Surrogate-model predictions

ML-predicted HSE06 run on zircon-type HfSiO4, Ge_Si-Na_Si complex finished: binding energy associated with Ge_Si(0) + Na_Si(+1) → Ge_Si–Na_Si(+1) = 0.2 eV
ML-estimated HSE06 run on 4H-SiC in P63mc, complex of the As-on-Si substitution and Ti on the C sublattice at nearest-neighbour separation finished: association energy for As_Si(+1) + Ti_C(0) → As_Si–Ti_C(+1) = 0.68 eV
estimated HSE06 run on tetragonal SrTiO3, complex of a C_O substitution and tellurium in place of one oxygen atom (remark: shallow levels aren't counted) finished: 0/-2 level relative to the VBM = 2.99 eV
estimated HSE06 run on ZrO2 in P42/nmc, migration of interstitial Si, tetragonal, charge 0 finished: migration barrier = 1.32 eV